Approximate values from a learned model (not calculations):

1. monoclinic Sc-Rh-Au compound Sc$_{2}$RhAu(11$\bar{2}$) (P2$_{1}$/m): ML-r2SCAN meta-GGA surface energy per unit area 1.28 J/m2
2. Rb2PaF7 (C2/c), (010) surface, from the bulk band edges: ML-r2SCAN meta-GGA IP 7.55 eV
3. 2L-CoI$_{2}$: ML-r2SCAN+rVV10 (remark: this method failed a lab check) interfacial work of separation 0.217 J/m2
4. V$_{3}$Pd in contact with 6H-SiC(0001): ML-r2SCAN meta-GGA specific interfacial energy 1.44 J/m2
5. trigonal Mo$_{2}$WTe$_{2}$S$_{4}$ (P3m1): ML-r2SCAN, from the Fermi surface average unscreened plasma frequency 0.54 eV
6. a-SiO$_{2}$/a-HfO$_{2}$ (oxide layer: 75% Pa + 25% Zr): ML-r2SCAN meta-GGA (remark: a learned potential made the glass; this method failed a lab check; the HfO2 is largely crystalline) ΔV$_{th}$ -0.163 V
7. TiN(001) in contact with BeAl$_{2}$O$_{4}$(101): ML-r2SCAN+rVV10 (remark: this method failed a lab check) ideal work of separation (W$_{sep}$) 1.32 J/m2
8. tetragonal Mn-Ir-Rh-Cu compound Mn$_{4}$Ir$_{2}$Rh$_{5}$Cu (P4/mmm): ML-r2SCAN meta-GGA formation energy -0.25 eV per atom
9. Ba2Ti7O16 (R-3): ML-r2SCAN meta-GGA optical permittivity ε$_{opt}$ 6.24
10. Fe2CoAl (P4/nmm), (113) surface: ML-r2SCAN meta-GGA work function Φ 4.41 eV
11. a-Pr$_{0.7}$Zr$_{0.3}$O$_{1.41}$N$_{0.16}$/Si insulator-semiconductor interface: ML-r2SCAN with hybrid band edges (remark: a learned potential made the glass; this method failed a lab check; 4f levels left out) electron tunneling barrier 1.52 eV
12. Se$_{0.59}$As$_{0.19}$Te$_{0.13}$Nb$_{0.09}$ glass: ML-r2SCAN with HSE06's shift (remark: a learned potential made the glass; this method failed a lab check) estimated Tauc gap 1.20 eV
13. trigonal V$_{3}$Nb$_{5}$Se$_{4}$S$_{9}$ (P312): ML-r2SCAN, quasi-harmonic to first order α$_{V}$/3 at 300 K (r2SCAN) 8.6 ×10⁻⁶ K⁻¹
14. Mo(110) contact to single-layer PdS$_{2}$: ML-r2SCAN+rVV10 with HSE06 band edges (remark: this method failed a lab check) electron barrier height 1.07 eV
15. monoclinic Sc$_{2}$BaSi$_{3}$O$_{10}$ (P2$_{1}$/m), Ti substituting for Sc (TiSc): ML-r2SCAN with HSE06 band edges (remark: further charges may be stable) (−/0) CTL above the VBM 5.83 eV
16. NaMn(SCN)3·3H2O(01-12) (P-3): ML-r2SCAN+rVV10 IP 5.40 eV
17. rhombohedral C$_{9}$H$_{8}$ClNO$_{3}$ (R$\bar{3}$): ML-r2SCAN meta-GGA r2SCAN high-frequency relative permittivity 2.95
18. CaFe3(SCl4)3 (Imma): ML-r2SCAN+U modulus of elasticity in shear 6.7 GPa
19. YZr2 (I4/mmm): ML-r2SCAN meta-GGA electron-phonon resistivity at 300 K 62 μΩ·cm
20. thortveitite-type In$_{2}$Si$_{2}$O$_{7}$(010)/cubic BaSnO$_{3}$(100), coincidence cell 3: ML-r2SCAN+rVV10 with HSE06 band edges valence-band offset (film minus the substrate) -0.78 eV
21. β-Al0.5Ga1.5O3/β-Al0.25In0.25Ga1.5O3 on β-Al1.25Ga0.75O3(001): an ML model of a dielectric-dependent hybrid + spin-orbit coupling (remark: this method failed a lab check) conduction-band offset (second layer minus the first layer) -0.48 eV
22. tetragonal gadolinium molybdenum oxide (Gd$_{2}$MoO$_{6}$) (I$\bar{4}$2m): ML-r2SCAN meta-GGA effective mass of holes 2.92 m_0
23. P63/mmc Ta4AlC3(0001) on Pnma PbCl2(101), fit 2: ML-r2SCAN+rVV10 with HSE06 band edges (remark: this method failed a lab check) electron barrier height 1.17 eV
24. monoclinic Sb$_{5}$Li$_{2}$(110) (C2/m): ML-r2SCAN meta-GGA surface energy per unit area 0.28 J/m2
25. cubic Ir (Fm$\bar{3}$m), dilute-limit Ag incorporation: ML-r2SCAN meta-GGA E$_{sol}$ relative to the pure solute element 1.61 eV
26. Ni(111) on KBr(001) (rock salt structure): ML-r2SCAN+rVV10 with HSE06 band edges electron barrier height 2.15 eV
27. hexagonal Bi$_{2}$Sr$_{18}$Sb$_{3}$P$_{3}$I$_{4}$ (P$\bar{6}$): ML-HSE06 hybrid DFT estimated band gap 0.65 eV
28. aluminum silicon oxynitride glass (Al$_{0.57}$Si$_{0.43}$O$_{1.541}$N$_{0.116}$): ML-r2SCAN+rVV10 (remark: a learned potential made the glass) Young's modulus 117 GPa
29. InAsP (P content 50%)/InAlP (In content 25%), (001) orientation, at the in-plane lattice constant of In$_{0.75}$Al$_{0.25}$As: ML-HSE06 + spin-orbit coupling (remark: this method failed a lab check) valence-band offset (first layer minus the second layer) 0.24 eV
30. orthorhombic Ti-Rh-Au compound Ti$_{2}$RhAu$_{3}$(010) (Amm2): ML-r2SCAN meta-GGA work function Φ 4.63 eV
31. Fm-3m Co(110) on Pbcn CaNb2O6(100): ML-r2SCAN+rVV10 with HSE06 band edges (remark: this method failed a lab check) electron barrier height 1.48 eV
32. NaTaO$_{3}$/LaGaO$_{3}$, (001) orientation, at the in-plane lattice constant of SrSnO$_{3}$: an ML model of a dielectric-dependent hybrid + spin-orbit coupling (remark: this method failed a lab check) conduction-band offset (second layer minus the first layer) 1.40 eV